ML estimates

At the ML-r2SCAN+rVV10 level, Zr(Li2PO4)(PO4)·2H2O [P2_1] (remark: without LO-TO splitting) shows a highest optical phonon frequency at Γ of 3633 cm^-1. According to ML-r2SCAN, Zr4Co9Ir3 [Cm] (remark: without LO-TO splitting) has a highest optical phonon frequency at Γ of 315 cm^-1. At the ML-r2SCAN level, Li2PdS2 [Immm] (remark: without LO-TO splitting) shows a highest optical phonon frequency at Γ of 401 cm^-1. At the ML-r2SCAN+U level, BiCu3Co4O12 [Im-3] (remark: without LO-TO splitting) shows a highest optical phonon frequency at Γ of 679 cm^-1. According to ML-r2SCAN, Li8Ti8W2O25 [C2] (remark: without LO-TO splitting) has a highest optical phonon frequency at Γ of 824 cm^-1. At the ML-r2SCAN+rVV10 level, CsNa2TlI4 [P2/m] (remark: without LO-TO splitting) shows a highest optical phonon frequency at Γ of 145 cm^-1. According to ML-r2SCAN+rVV10, Al(SO4)F [P-1] (remark: without LO-TO splitting) has a highest optical phonon frequency at Γ of 1232 cm^-1. According to ML-r2SCAN, K3AlP2 [Ibam] (remark: without LO-TO splitting) has a highest optical phonon frequency at Γ of 378 cm^-1. According to ML-r2SCAN, NaH3Se2O6 [P21/c] (remark: without LO-TO splitting) has a highest optical phonon frequency at Γ of 3028 cm^-1. According to ML-r2SCAN, PdRuMoO6 [P1] (remark: without LO-TO splitting) has a highest optical phonon frequency at Γ of 791 cm^-1. According to ML-r2SCAN+rVV10, CaHgF4 [Cmc2_1] (remark: without LO-TO splitting) has a highest optical phonon frequency at Γ of 446 cm^-1. According to ML-r2SCAN+rVV10, Pb3SeI3Br [P2_1/m] (remark: without LO-TO splitting) has a highest optical phonon frequency at Γ of 173 cm^-1.